Ir3Ge2Te in No. 11 by ML-r2SCAN+rVV10 -> single-crystal elastic constant C44 58.4 GPa
IrSbS4 in No. 12 by ML-r2SCAN+rVV10 -> single-crystal elastic constant C44 60.0 GPa
Co3Si2 in P-3m1 by ML-r2SCAN -> single-crystal elastic constant C44 114.4 GPa
EuNi5Cu in No. 1 by ML-r2SCAN -> single-crystal elastic constant C44 60.5 GPa
Ta3Mn2Ru in No. 123 by ML-r2SCAN -> single-crystal elastic constant C44 98.9 GPa
Sb4O5F2 in No. 14 by ML-r2SCAN+rVV10 -> single-crystal elastic constant C44 16.1 GPa
CuErAu in No. 194 by ML-r2SCAN -> single-crystal elastic constant C44 24.1 GPa
Ba10Sr15In2Te24Se4 in No. 1 by ML-r2SCAN+rVV10 -> single-crystal elastic constant C44 20.6 GPa
TaPd5P in No. 123 by ML-r2SCAN -> single-crystal elastic constant C44 51.9 GPa
Sc2Mn3Si in No. 194 by ML-r2SCAN -> single-crystal elastic constant C44 72.2 GPa
ScAlCu6Ag4Sn3Pt in No. 216 by ML-r2SCAN -> single-crystal elastic constant C44 44.7 GPa
Hf4C2PS in No. 187 by ML-r2SCAN -> single-crystal elastic constant C44 162.1 GPa
ScTa3Al4 in No. 25 by ML-r2SCAN -> single-crystal elastic constant C44 99.7 GPa
CuSn2Mo9Au5 in R-3m by ML-r2SCAN -> single-crystal elastic constant C44 48.9 GPa
HfIn7 in No. 225 by ML-r2SCAN -> single-crystal elastic constant C44 11.2 GPa
Lu4YN4 in No. 12 by ML-r2SCAN -> single-crystal elastic constant C44 107.4 GPa
Be3Si6As4P2 in P-1 by ML-r2SCAN+rVV10 and r2SCAN -> single-crystal elastic constant C44 64.7 GPa
BiPtSO6 in No. 163 by ML-r2SCAN -> single-crystal elastic constant C44 63.4 GPa
Hg2Te2O7 in P1 by ML-r2SCAN -> single-crystal elastic constant C44 31.3 GPa
Ni3PdPt2 in No. 65 by ML-r2SCAN -> single-crystal elastic constant C44 114.2 GPa
Mg5Cd2Se4O3 in No. 166 by ML-r2SCAN+rVV10 and r2SCAN -> single-crystal elastic constant C44 35.4 GPa
Ti3V2Ga3 in No. 71 by ML-r2SCAN -> single-crystal elastic constant C44 98.0 GPa
VMgCrO6 in No. 149 by ML-r2SCAN+U -> single-crystal elastic constant C44 54.4 GPa
Hf2Ni6B12W in No. 71 by ML-r2SCAN -> single-crystal elastic constant C44 139.5 GPa